Task: estimate the ML-r2SCAN+rVV10 shifted to the HSE06 gap result for Cs<sub>3</sub>PaS<sub>8</sub> in I-42m, tetragonal.
Answer: RI at 589 nm (polarization ⊥ c) 2.19

Task: estimate the ML-r2SCAN meta-GGA result for Y6Co2Si9Pd in P-1.
Answer: largest principal value of ω<sub>p</sub> 2.99 eV

Task: estimate the ML-r2SCAN meta-GGA result for ordered BaCd<sub>0.5</sub>Mg<sub>1.5</sub>F<sub>6</sub> in R-3m, rhombohedral.
Answer: ratio of bulk to shear moduli (K/G) 2.32

Task: estimate the ML-r2SCAN+U and HSE06 result for K<sub>2</sub>AlOF<sub>5</sub> in Cmcm, orthorhombic.
Answer: total integrated IR intensity 1973 km/mol

Task: estimate the ML-r2SCAN shifted to the HSE06 gap result for K6Np3Ta4PbO23 in Pm.
Answer: optical constant n at 589 nm 2.17

Task: estimate the ML-r2SCAN meta-GGA result for Ba<sub>2</sub>NiCuMn<sub>6</sub> in Fm-3m, cubic.
Answer: visible light transmittance of a 10 nm film 27.2 %

Task: estimate the ML-r2SCAN with spin–orbit coupling result for Si<sub>11</sub>H<sub>8</sub>PN<sub>3</sub>O in P-1, triclinic.
Answer: VB spin-splitting coefficient α 0.0000 eV Å

Task: estimate the ML-r2SCAN meta-GGA result for YSr2Au in Cmcm.
Answer: imaginary dielectric function ε<sub>2</sub> (interband only) at 1 eV 28.8